These calculated values have been blurred a little, so none is exact

approximate HSE06 gives a nearest-neighbor pair of a missing C atom and a N_C substitution in 3C-SiC (F-43m) a (+3/+2) level measured from the valence band maximum of 1.82 eV.
approximate HSE06 predicts that one Cd atom in place of a host Ga atom as a nearest neighbour of B at a site normally held by Ga in wurtzite GaN (P63mc) has a 0/-1 level, VBM-referenced of 0.59 eV.
approximate HSE06 gives the nearest-neighbour pair of F substituting for O and N substituting for O in monoclinic HfO2 (P21/c) a +3/0 ionization level above the VBM of 1.02 eV.
approximate HSE06 gives a missing Al atom in α-Al2O3 (remark: v_Al can rearrange into a lower defect) a transition level above valence band (-1/-2) of 1.91 eV.
approximate HSE06 predicts that the C_O-W_Hf complex in Hf0.5Zr0.5O2 in hafnia's polar orthorhombic form, with Hf and Zr in alternate (001) planes (remark: some electrons of C_O–W_Hf(-4) may be the host's own; some electrons of C_O–W_Hf(-5) may be the host's own) has a -4/-5 level, VBM-referenced of 6.05 eV.